Machine-learning estimates, not calculations

| formula | theory | remark | result |
|---|---|---|---|
| Pt(111) [Fm-3m]/Nb3Al2C(100) [P4132] interface | estimated r2SCAN+rVV10 | - | work of interfacial separation 4.9 J/m2 |
| HoTl(100) [Pm-3m]/RbN3(100) [I4/mcm] interface | estimated r2SCAN+rVV10 | this method failed a lab check: work of separation | work of interfacial separation 1.2 J/m2 |
| FePt(100) [P4/mmm]/LiCl(100) [Fm-3m] interface | estimated r2SCAN+rVV10 | this method failed a lab check: work of separation | work of interfacial separation 0.9 J/m2 |
| Cs(110) [Im-3m]/Fe(110) [Im-3m] interface | estimated r2SCAN+rVV10 | - | work of interfacial separation 0.9 J/m2 |
| Y2Si2O7(110)/Ca(001) interface | estimated r2SCAN+rVV10 | this method failed a lab check: a work of adhesion's change between two substrates | work of separation (WoS) 1 J/m2 |
| R-3m Bi4Se3(0001) on I4/m Ti5Te4(110) | estimated r2SCAN+rVV10 | - | work of interfacial separation 0.5 J/m2 |
| C54-structured TiSi2(001)/W(110) interface | estimated r2SCAN+rVV10 | this method has passed no lab check, and failed one on pairs that react | work of separation (WoS) 4.7 J/m2 |
| Ca3Ti2O7(110) [Cmc21]/Si2N2O(100) [Cmc21] interface | estimated r2SCAN+rVV10 | - | work of interfacial separation 2.8 J/m2 |